According to ML-r2SCAN+rVV10, amorphous Sn37Ga30Zn25In8 oxide (remark: a learned potential made the glass) has an E of 118 GPa.
According to ML-r2SCAN meta-GGA, La8CuIn2 [C2/m] has an estimated energy band gap of 0.00 eV.
According to ML-r2SCAN+rVV10, C₄H₄IN₂O₃Rb [P2₁/c, monoclinic] has an estimated energy band gap of 3.29 eV.
According to ML-r2SCAN+rVV10, a-BSrTiOx (B:Sr:Ti = 40:34:26) (remark: a learned potential made the glass) has an energy of formation of -3.07 eV atom⁻¹.
According to ML-r2SCAN meta-GGA, Nb on Hf's site in HfO2 [P21/c] (remark: further charges may be stable) has a (+1/0) CTL above the VBM of 3.59 eV.
According to ML-HSE06+SOC, the InAs₀.₆₈₇₅P₀.₂₅Sb₀.₀₆₂₅/In₀.₃₁₂₅Al₀.₆₈₇₅As₀.₉₃₇₅P₀.₀₆₂₅ heterojunction (substrate: InP(001)) (remark: this method failed a lab check) has a valence band lineup (InAs₀.₆₈₇₅P₀.₂₅Sb₀.₀₆₂₅ measured from In₀.₃₁₂₅Al₀.₆₈₇₅As₀.₉₃₇₅P₀.₀₆₂₅) of 0.42 eV.
According to ML-r2SCAN with HSE06 band edges, Ti₂Pd₃ on top of GaN(000-1) (remark: this method failed a lab check) has a φ_Bn of 0.85 eV.
At the ML-r2SCAN with HSE06 band edges level, an Al substitutional on Zn in Mg₃O₄Zn [Pm-3m, cubic] (growth conditions giving the lowest defect formation energy) (remark: further charges may be stable) shows a formation energy (E_F = E_g/2) of -0.17 eV.